Estimates, from a fitted model

# ML-estimated room-temperature thermal conductivity [W/(m K)]; ML-estimated bulk modulus [GPa]; ML-estimated atomic volume [Å³ per atom]; ML-estimated formation enthalpy [eV/atom]; ML-estimated highest phonon frequency [cm⁻¹]
Cs2SiGe2Cl10 = 0.44 10.6 31 -1.50 487
BiK$_9$Se$_6$ = 0.74 18.9 34 -1.18 194
In$_2$BaSiSe$_6$ = 0.54 35.1 28 -1.03 437
Al$_2$Ba$_5$Sb$_6$ (Pbam, orthorhombic) = 0.9 33.8 36 -1.01 258
FeCdLiSr$_2$P$_3$ = 2.3 55 22 -0.86 403
TiInFe2 = 13 143 14.4 -0.19 271
Ba2CaSb2 = 1.1 28.5 40 -1.18 161
TbPdCl = 1.6 52 23 -1.57 260